Q: What does ML-r2SCAN+rVV10 give for the neutral point defect V$_\text{Co}$ in Ag$_{4}$CoTe$_{5}$ [#87] (Co-rich limit)?
A: The formation energy is 0.65 eV.

Q: What does ML-r²SCAN give for the neutral point defect V$_\text{Se}$ in In$_{3}$AsSe$_{3}$ [#161] (Se-rich limit)?
A: The formation energy is 1.85 eV.

Task: estimate the ML-r²SCAN result for a neutral S vacancy in Li2GeTe2S [Imm2] (S-rich).
Answer: formation energy 2.01 eV

Q: What does ML-r²SCAN give for the neutral point defect V$_\text{Co}$ in La$_{4}$CoSi [#124] (Co-rich limit)?
A: The formation energy is 0.36 eV.

Q: What does ML-r²SCAN give for the neutral point defect V$_\text{Y}$ in Y$_{2}$Bi [#12] (Y-rich limit)?
A: The formation energy is 1.18 eV.

Q: What does ML-r²SCAN give for the neutral point defect V$_\text{Ti}$ in TiRuGe [#189] (Ti-rich limit)?
A: The formation energy is 2.52 eV.

Q: What does ML-r²SCAN give for the neutral point defect V$_\text{Br}$ in C$_{12}$H$_{11}$Br$_{2}$HgN$_{3}$O$_{2}$ [#2] (Br-rich limit)?
A: The formation energy is 1.92 eV.

Task: estimate the ML-r2SCAN+rVV10 result for the neutral point defect V$_\text{Zn}$ in ZnAl$_{2}$S$_{4}$ (zinc thioaluminate) [#164] (Zn-rich limit).
Answer: formation energy 2.39 eV

Task: estimate the ML-r²SCAN result for a neutral Ce vacancy in CeTi7O16 [P1] (Ce-rich).
Answer: formation energy 14.12 eV

Q: What does ML-r²SCAN give for the neutral point defect V$_\text{Hf}$ in Hf$_{2}$S (dihafnium sulfide) [#57] (Hf-rich limit)?
A: The formation energy is 2.08 eV.

Q: What does ML-PBEsol give for the neutral point defect V$_\text{N}$ in CaLa$_{4}$N$_{4}$ [#87] (N-rich limit)?
A: The formation energy is 3.10 eV.

Q: What does ML-r²SCAN give for the neutral point defect V$_\text{N}$ in In$_{3}$Ti$_{2}$N$_{5}$ [#36] (N-rich limit)?
A: The formation energy is 1.56 eV.

Task: estimate the ML-r²SCAN result for the neutral point defect V$_\text{Mo}$ in MoC (molybdenum monocarbide) [#187] (Mo-rich limit).
Answer: formation energy 6.21 eV

Task: estimate the ML-r²SCAN result for the neutral point defect V$_\text{Co}$ in Co$_{17}$As$_{9}$ [#38] (Co-rich limit).
Answer: formation energy -0.31 eV

Task: estimate the ML-r²SCAN result for a neutral B vacancy in La2Fe3B5 [P3121] (B-rich).
Answer: formation energy 1.83 eV

Task: estimate the ML-r²SCAN result for a neutral Si vacancy in La2Rh3Si5 [Ibam] (Si-rich).
Answer: formation energy 1.90 eV

Q: What does ML-r²SCAN give for the neutral point defect V$_\text{C}$ in Ti$_{3}$Re$_{3}$C [#227] (C-rich limit)?
A: The formation energy is 2.00 eV.

Q: What does ML-r²SCAN give for the neutral point defect V$_\text{Mg}$ in LaMg$_{3}$Al$_{2}$ [#65] (Mg-rich limit)?
A: The formation energy is 0.91 eV.

Q: What does ML-r²SCAN give for a neutral S vacancy in IrSbS [P213] (S-rich)?
A: The formation energy is 3.82 eV.

Q: What does ML-r²SCAN give for the neutral point defect V$_\text{Zn}$ in Sc$_{4}$FeZn$_{3}$ [#123] (Zn-rich limit)?
A: The formation energy is 1.47 eV.

Task: estimate the ML-PBEsol result for the neutral point defect V$_\text{Ba}$ in Ba$_{3}$Sn$_{8}$In [#160] (Ba-rich limit).
Answer: formation energy 2.82 eV

Q: What does ML-r²SCAN give for the neutral point defect V$_\text{S}$ in Ba$_{4}$Sb$_{2}$S [#62] (S-rich limit)?
A: The formation energy is 5.06 eV.

Task: estimate the ML-r²SCAN result for the neutral point defect V$_\text{Si}$ in Sr$_{2}$Zn$_{4}$GaSi$_{3}$ [#115] (Si-rich limit).
Answer: formation energy 0.74 eV

Q: What does ML-r²SCAN give for a neutral O vacancy in GeSi4O2S4 [I-4m2] (O-rich)?
A: The formation energy is 4.71 eV.